Calculated results with some random noise added

We ran approximate HSE06 on a complex of a C-on-Si antisite and an O interstitial in 4H-CSi [P63mc] (remark: C_Si–O_i can rearrange into a lower defect) and found that its binding energy (positive if bound) for EF at midgap is 0.87 eV. When a complex of a W substitutional on In and an In vacancy defect in bixbyite In2O3 is calculated with approximate HSE06, the binding energy (positive if bound) for EF at the CBM is 4.01 eV. We ran approximate HSE06 on a complex of a S substitutional on O and a Cu interstitial in monoclinic HfO2 (remark: a level of S_O–Cu_i may be missing) and found that its binding energy (positive if bound) for S_O^0 + Cu_i^+ ⇌ (S_O-Cu_i)^+ is 0.99 eV. We ran approximate r2SCAN on Vac_Zr-mediated La_Zr diffusion in tetragonal O2Zr [P42/nmc] (net charge -5) (remark: r2SCAN's barrier changed by -3.96 eV from the smaller supercell to the larger, so it may not be converged in the cell's size; With this defect the whole of the smaller supercell can distort from the tetragonal structure, and fall in r2SCAN by 1.0 eV; The lowest form's or the saddle's largest moves, in the smaller cell and then in HSE06, add up to over 0.8 Å, so HSE06's value is less sure) and found that its 3D migration energy barrier Em is 3.06 eV. We ran approximate HSE06 on a complex of a Be substitutional on Ga and a Fe substitutional on Ga in beta-Ga2O3 and found that its binding energy (positive if bound) for neutral defects is -0.41 eV. We ran approximate HSE06 on a complex of a C substitutional on Si and a Si vacancy defect in α-quartz O2Si (remark: C_Si–v_Si(-4) may not be converged; C_Si–v_Si can rearrange into a lower defect; some electrons of C_Si(-2) may be the host's own; the host may rearrange around C_Si(-2); v_Si(-4) may not be converged) and found that its binding energy (positive if bound) for EF at the CBM is 0.44 eV. We ran approximate HSE06 on a complex of a Mn substitutional on Ga and a Ga vacancy defect in wurtzite GaN [P63mc] and found that its (2+/+) double donor level below the conduction band is 2.78 eV. We ran approximate HSE06 on a complex of a substitutional C atom and a substitutional S atom in alpha-Ge and found that its binding energy (positive if bound) for C_Ge^0 + S_Ge^+ ⇌ (C_Ge-S_Ge)^+ is 0.56 eV.